ML-r2SCAN+rVV10 gives amorphous 72.6SiO$_2$-27.4Nb$_2$O$_5$ (mol%) (remark: a learned potential made the glass) a density of 3.05 g/cm³.

ML-r2SCAN+rVV10 with HSE06 band edges gives monolayer GaTe on Pb(100) (remark: this method failed a lab check) an electron barrier of 0.49 eV.

ML-r2SCAN+rVV10 with HSE06 band edges gives sodium chloride (110) covered by magnesium(0001) an electron barrier of 2.11 eV.

ML-r2SCAN with HSE06 band edges predicts that N on S's site in CuGaTeS in Cc (in the growth that favours it most) (remark: further charges may be stable) has a formation energy with Fermi level in mid gap of 1.62 eV.

ML-r²SCAN gives orthorhombic Sn$_2$MgSr$_3$ in Ibam a hole mass of 0.55 m_e.

ML-r²SCAN gives CoIrSiP7 in Pc an electronic permittivity by r2SCAN of 18.3.

ML-r²SCAN gives Ti$_2$Ga on beryllium telluride (110) an interface energy of 0.69 J/m².

ML-r2SCAN with HSE06 band edges gives Er$_5$Si$_3$ on zinc oxide (10$\bar{1}$0) (remark: this method failed a lab check; 4f levels left out) an electron barrier of -0.28 eV.

ML-r²SCAN gives orthorhombic Se$_2$AsP in Pmma a formation energy of -0.01 eV/atom.

ML-r²SCAN gives Sc3Mn3GaC4 in Pmma a formation energy of -0.43 eV/atom.

ML-r2SCAN+rVV10 predicts that amorphous 54.3SiO$_2$-37GeO$_2$-8.7B$_2$O$_3$ (mol%) (remark: a learned potential made the glass) has a density of 2.68 g/cm³.

ML-r2SCAN+rVV10 predicts that a-Sc$_{0.82}$Sn$_{0.18}$O$_{0.636}$N$_{0.636}$ (remark: a learned potential made the glass) has a Young's modulus of 142 GPa.

ML-r2SCAN+U predicts that CaCo2Si4O12 in C2 (at 300 K) has an isotopically pure lattice thermal conductivity of 7.3 W/(m K).

ML-r2SCAN with hybrid band edges predicts that the germanium–Er$_{0.5}$Zr$_{0.5}$O$_{1.5}$N$_{0.17}$ interface (remark: a learned potential made the glass; this method failed a lab check; 4f levels left out) has an electron barrier of 2.23 eV.

ML-r2SCAN+rVV10 predicts that monolayer BiOCl on Sn(100) has a unrelaxed work of separation of 0.27 J/m².

ML-r²SCAN predicts that the (11-20) surface of Rh2S3 in R-3c has an ionization potential of 5.63 eV.

ML-r2SCAN+rVV10 predicts that a neutral Sn-site vacancy ($\mathrm{V_{Sn}}$) in orthorhombic SnCe$_2$Cs$_2$Se$_6$ in Cmce (Sn-rich) has a formation energy of 2.23 eV.

ML-r2SCAN with HSE06 band edges predicts that erbium antimonide on AlGaN$_2$(10$\bar{1}$0) (remark: this method failed a lab check; 4f levels left out) has an electron barrier of 1.72 eV.

ML-r2SCAN with HSE06 band edges predicts that CuGa$_2$ on β-Ga$_2$O$_3$($\bar{2}$01) (remark: this method failed a lab check) has an electron barrier of 0.40 eV.

ML-r2SCAN with hybrid band edges gives amorphous Ti0.8B0.2O1.63N0.18 on GaN (remark: a learned potential made the glass; this method failed a lab check) an electron barrier of 0.66 eV.

ML-r2SCAN+rVV10 with HSE06 band edges predicts that cadmium telluride (110) (F$\bar{4}$3m) contacted by ScPd$_3$(110) (Pm$\bar{3}$m) (remark: this method failed a lab check) has an electron barrier of 0.32 eV.

ML-HSE predicts that Cl at the O position ($\mathrm{Cl_{O}}$) in trigonal InScAg$_2$O$_4$ in P$\bar{3}$m1 (remark: further charges may be stable) has a transition level above valence band (0/-1) of 2.42 eV.

ML-r²SCAN gives a (111) slab of tetragonal RbGeBi$_2$ in P4/mmm a surface energy of 0.18 J/m2.

ML-r2SCAN+rVV10 gives NaInCl$_4$O$_{12}$ (2L) (remark: this method failed a lab check) a work of separation of 0.327 J/m².

ML-r²SCAN gives cubic Al$_2$AuPd in Fm$\bar{3}$m a plasma frequency of 7.95 eV.

ML-r2SCAN+rVV10 gives GaSiTe (2L) (remark: this method failed a lab check) a work of separation of 0.255 J/m².

ML-HSE06 + SOC gives In0.4375Ga0.5625As0.5625P0.4375/Cd0.375Mg0.625Se on ZnSe(001) (remark: this method failed a lab check) a hole barrier from the first layer into the second of 1.11 eV.

ML-r²SCAN gives tetragonal BiNi$_6$La$_{12}$ in P4mm a formation energy of -0.29 eV/atom.

ML-r²SCAN predicts that amorphous Zr$_{66}$Cu$_{34}$ alloy (remark: a learned potential made the glass) has a formation energy of 0.00 eV/atom.

ML-RPBE predicts that a (10$\bar{1}$) slab of monoclinic PtCaSr$_2$O$_6$ in P2$_1$/c has an adsorption energy of O by RPBE of 1.98 eV.

ML-HSE predicts that åkermanite-type CuSr$_2$Si$_2$O$_7$ has an electronic permittivity of 2.84.

ML-r2SCAN+rVV10 predicts that monolayer WSi2N4 on Ru(0001) has a unrelaxed work of separation of 0.50 J/m².